Estimates for ideal, clean interfaces

NbAu$_2$(10$\bar{1}$0) (P6/mmm) on a SnNb$_2$O$_6$(100) (C2/c) substrate
functional: ML-estimated r²SCAN+rVV10
remark: this method failed a lab check: work of separation
work of separation: 2.7 J/m²